Wherever a method is named below, the value is a machine-learned estimate of what it would give, not a calculation or measurement. Some random noise has been added.

The ML-estimated r²SCAN segregation energy (best interface site versus semiconductor bulk, negative values favour pile-up) for one P atom in place of a host Si atom where a-Zr0.9Al0.1O1.95 meets silicon(001) (remark: an idealized interface; a learned potential made the glass) is -0.72 eV.
In ML-estimated r²SCAN, the interfacial work of separation associated with titanium nitride (001) in contact with yttrium tantalate (010) (M′-fergusonite type) across an interface containing 3.7 atoms/nm² of H (remark: not checked against measurements) is 0.40 J m-2.
This section concerns copper(001)/TiO2-ended barium titanate (001) (cubic perovskite type) with 1.0e15 H atoms per square centimetre between film and substrate (remark: not checked against measurements), whose film-substrate work of separation (including relaxation, with the impurity remaining on the surface where it is more stable) in ML-estimated r²SCAN is 0.5 J m-2.
[ML-estimated HSE] The binding energy (positive if they attract) (between neutral defects) for the Auᵢ-Cᵢ associate in zincblende boron nitride is about 3.38 eV.
Note on Mg at a site normally held by Si at the junction of scandium dodecaboride and silicon(001) (remark: an idealized interface): dopant segregation energy with ML-estimated r²SCAN is -3.2 eV.
Checked the ML-estimated r²SCAN solute segregation energy (energy with the dopant at its preferred interface site less that with it in the semiconductor) for one Cr atom in an interstitial position where TiPt3 (relaxed from COD 1539263) meets silicon(110) (remark: an idealized interface) and got about -2.1 eV.
In ML-estimated HSE, the pairing energy (neutral defects, positive means attraction) associated with a nearest-neighbor P_Si–Nbᵢ pair in zinc blende Si₀.₅Ge₀.₅ (ordered alloy) is about 0.45 eV.
ML-estimated r²SCAN | the lanthanum/SiGe(001) heterointerface hosting the Al interstitial (remark: an idealized interface) | interface segregation energy (lowest-energy interface site minus semiconductor bulk site) | -2.61 eV
Estimated pair binding energy (neutral defects, isolated defects minus complex) for boron at the germanium position neighboring hafnium at the silicon position in zinc-blende SiGe (atomically ordered alloy) (ML-estimated HSE): about 0.5 eV.
Property: E$_{b}$ (neutral pair from neutral constituents, energy cost of separating the pair); system: a substitutional Cd impurity complexed with a Ni interstitial (Cd$_{Ge}$–Ni$_{i}$) in diamond-cubic Ge (Fd$\bar{3}$m); ML-estimated HSE value: 1.57 eV.
[ML-estimated r²SCAN+rVV10] The work of separation after relaxation for tungsten(110) deposited over 1.2e15 atoms/cm² of O on lanthanum phosphate (010) (monazite type) (remark: this method failed a lab check: a work of adhesion's change between two substrates) is about 0.9 J m-2.
ML-estimated HSE puts the total neutral-cluster binding energy for a vacancy with two As and two Ge on neighbouring lattice sites in elemental silicon at 4.2 eV.
Q: What is the ML-estimated HSE complex binding energy for neutral pair from neutral constituents (isolated defects minus complex) for the (Ca_{Ge}–V_{Ge}) defect complex in zinc blende Si₀.₅Ge₀.₅ (ordered arrangement of the alloy atoms)? A: about 3.3 eV.
